Surrogate-model predictions

surrogate HSE06 hybrid DFT gives B on Hf's site next to Y on Zr's site in HfZrO4 (Pc) (an ordered alloy) an association energy for B_Hf⁺ + Y_Zr⁻ ⇌ (B_Hf-Y_Zr)⁰ (isolated defects minus complex) of 1.28 eV.

ML-estimated HSE06 hybrid DFT predicts that the vacancy-Zn pair (V_O–Znᵢ) in B4 zinc monoxide has an association energy for neutral defects (isolated defects minus complex) of 0.85 eV.

estimated HSE06 hybrid DFT predicts that the Fe-Y pair (Fe_Al–Y_Al) in alpha-aluminum(III) oxide has an association energy for Fe_Al⁻ + Y_Al⁰ ⇌ (Fe_Al-Y_Al)⁻ (isolated defects minus complex) of 0.23 eV.

surrogate HSE06 hybrid DFT gives the Cl-Zn pair (Cl_Ge–Zn_Ge) in diamond-cubic germanium an association energy for Cl_Ge³⁺ + Zn_Ge²⁻ ⇌ (Cl_Ge-Zn_Ge)⁺ (isolated defects minus complex) of 2.33 eV.

estimated HSE06 hybrid DFT predicts that the Hf-S pair (Hf_Al–S_O) in rhombohedral lanthanum aluminium oxide (R3̄c) has an association energy for Hf_Al⁺ + S_O²⁺ ⇌ (Hf_Al-S_O)³⁺ (isolated defects minus complex) of -0.18 eV.

ML-estimated HSE06 hybrid DFT gives N on O's site next to interstitial O in Si2N2O (Cmc21) an association energy for N_O⁺ + Oᵢ⁺ ⇌ (N_O-Oᵢ)²⁺ (isolated defects minus complex) of 1.86 eV.

estimated HSE06 hybrid DFT gives the In-Na pair (In_Hf–Naᵢ) in monoclinic hafnium(IV) oxide an association energy for neutral defects (isolated defects minus complex) of 5.45 eV.

ML-HSE06 hybrid DFT predicts that the Ni-Be pair (Ni_La–Beᵢ) in hexagonal lanthanum sesquioxide has an association energy for Ni_La⁻ + Beᵢ²⁺ ⇌ (Ni_La-Beᵢ)⁺ (isolated defects minus complex) of 1.07 eV.

surrogate HSE06 hybrid DFT gives Cl on C's site next to Se on Si's site in 4H-SiC (P63mc) an association energy for Cl_C⁻ + Se_Si⁰ ⇌ (Cl_C-Se_Si)⁻ (isolated defects minus complex) of 1.85 eV.

surrogate HSE06 hybrid DFT gives the Al-Cu pair (Al_Ga–Cuᵢ) in beta-gallium sesquioxide an association energy for EF = Ev + Eg/2 (isolated defects minus complex) of 0.04 eV.

estimated HSE06 hybrid DFT predicts that Ge on Hf's site next to Ti on Hf's site in HfSiO4 (I41/amd) has an association energy for Ge_Hf⁰ + Ti_Hf⁰ ⇌ (Ge_Hf-Ti_Hf)⁰ (isolated defects minus complex) of 0.04 eV.

ML-estimated HSE06 hybrid DFT gives the vacancy-Cr pair (V_Ge–Crᵢ) in zinc-blende SiGe (long-range-ordered alloy) an association energy for V_Ge²⁻ + Crᵢ⁰ ⇌ (V_Ge-Crᵢ)²⁻ (isolated defects minus complex) of 2.71 eV.

ML-estimated HSE06 hybrid DFT predicts that the Hf-Re pair (Hf_Al–Re_Al) in wurtzite aluminium nitride (P6₃mc) has an association energy for Hf_Al⁰ + Re_Al⁻ ⇌ (Hf_Al-Re_Al)⁻ (isolated defects minus complex) of 1.22 eV.

ML-predicted HSE06 hybrid DFT gives Ag on Si's site next to P on Si's site in diamond cubic Si (Fd-3m) an association energy for EF = Ev + Eg/2 (isolated defects minus complex) of 0.94 eV.

surrogate HSE06 hybrid DFT gives the P-Sb pair (P_Ge–Sb_Ge) in rutile germanium(IV) oxide (P4₂/mnm) an association energy for n-type limit, EF = Ec (isolated defects minus complex) of 0.8 eV.

estimated HSE06 hybrid DFT predicts that Be on Ga's site next to Sr on Ga's site in wurtzite GaN (P63mc) has an association energy for neutral defects (isolated defects minus complex) of 1.27 eV.